A fitted model's guesses (not first-principles results).

We ran ML-r2SCAN with HSE06 band edges on Nb on Hf's site in BaHfN2 [P4/nmm] (in the growth that favours it most) (remark: further charges may be stable) and found that its defect formation energy at mid-gap is -0.09 eV.
When a H interstitial defect (H_i) in PrTeI [Pmmn] is calculated with an ML model of the study of a defect (r2SCAN+rVV10, against HSE06's band edges) (remark: further charges may be stable), the formation energy of the defect with the Fermi level at mid-gap, under growth conditions that favour it is 1.68 eV.